Source of all values: a machine-learned model estimating the named method's output, not calculations or measurements. Some random noise has been added.

The short answer is that the ML-DFT-r2SCAN work of separation for Tl(0001) bonded to ζ-Fe2N-structured Mo<sub>2</sub>C(110) with B at a coverage of 1.45 ML in between (remark: not checked against measurements) is 0.7 J m-2.
ML-DFT-r2SCAN predicts the work of separation (relaxed separated slabs minus the joined interface, per unit area, with the impurity on its preferred side) for the Ta(110)-on-molybdenum disilicide-structured MoSi<sub>2</sub>(001) interface carrying a sheet density of 6.5e14 H atoms per cm² (remark: not checked against measurements) to be about 3.0 J m-2.
Here the relaxed work of adhesion for Ag(111) bonded to rutile-structured IrO<sub>2</sub>(100) with S at 0.80 monolayer coverage in between (remark: this method has passed no lab check, and failed one on pairs that react) is given by ML-r2SCAN+rVV10 as 1.47 J m-2.
In the ML-DFT-r2SCAN description of Pt(001)/Hf-terminated orthorhombic perovskite-structured SrHfO<sub>3</sub>(010) with S at an areal density of 13.5 nm^-2 between film and substrate (remark: not checked against measurements), the work of separation after relaxation is about 0.3 J m-2.
System: Bi(0001) bonded to Mo-terminated cubic perovskite-structured SrMoO<sub>3</sub>(001) with C at 8.2 atoms per nm² in between (remark: not checked against measurements); functional: ML-DFT-r2SCAN; relaxed film-substrate work of separation: 0.48 J m-2.
When the Pt(111)/fluorite-structured CeO<sub>2</sub>(111) interface with 1/2 ML of S (remark: this method failed a lab check: a work of adhesion's change between two substrates) is treated with ML-r2SCAN+rVV10, the relaxed adhesion energy (work per area to split the interface, minimized over which surface keeps the impurity) is about 0.3 J m-2.
For Au(111) on fluorite-structured SrF<sub>2</sub>(111) with 8.9 atoms of Cl per square nanometre trapped beneath the film (remark: not checked against measurements), the ML-DFT-r2SCAN relaxed work of separation is 0.2 J m-2.
The value we adopt for the ML-r2SCAN+rVV10 interfacial work of separation of Ga<sub>2</sub>O<sub>3</sub>(100) (β-gallia type) covered first with Mg at an areal density of 8.5 nm^-2 and then with Tl(0001) (remark: this method failed a lab check: a work of adhesion's change between two substrates) is about 0.97 J m-2.
ML-r2SCAN+rVV10 | a film of CuAu(101) on lithiophosphate-structured Li<sub>3</sub>PO<sub>4</sub>(110) with O at a coverage of 0.17 ML at the interface (remark: this method failed a lab check: a work of adhesion's change between two substrates) | work of adhesion (energy per area to part the interface into relaxed surfaces, leaving the impurity where the energy is lower) | about 0.7 J m-2
The table lists the ML-DFT-r2SCAN work of separation (relaxed, with the impurity staying on whichever surface gives the lower energy) for the Hf(0001)-on-HfO<sub>2</sub>(111) (baddeleyite type) interface carrying B impurities at 8.2e14 cm⁻² (remark: not checked against measurements) as about 1.3 J m-2.
What does ML-DFT-r2SCAN give for the relaxed work of separation of CoAl(110) on rhombohedral MoB2-structured MoB<sub>2</sub>(01-12) with 1.4e15 S atoms per square centimetre where the two meet (remark: not checked against measurements)? 2.18 J m-2.
For W(110)/rhombohedral perovskite-structured LaAlO<sub>3</sub>(11-20) with 8.7 atoms of O per square nanometre between film and substrate (remark: not checked against measurements), the ML-DFT-r2SCAN impurity-modified work of separation is about 1.4 J m-2.
As for TiAl(101) in contact with Ti-terminated Mn5Si3-structured Ti<sub>5</sub>Si<sub>3</sub>(10-11) across an interface containing Si at a coverage of 3/4 ML (remark: not checked against measurements), the interfacial work of separation with ML-DFT-r2SCAN comes out at 3.08 J m-2.
[ML-r2SCAN+rVV10] The relaxed work of separation for an overlayer of Pt<sub>3</sub>Sn(111) on V-terminated aluminium diboride-structured VB<sub>2</sub>(0001) with an amount of B equivalent to 0.88 ML at the buried interface (remark: this method has passed no lab check, and failed one on pairs that react) is 3.8 J m-2.
For the relaxed film-substrate work of separation of the interface between Ir(111) and rock salt-structured TiN(110) containing Cl at 0.65 monolayer coverage (remark: not checked against measurements), ML-DFT-r2SCAN yields 0.7 J m-2.
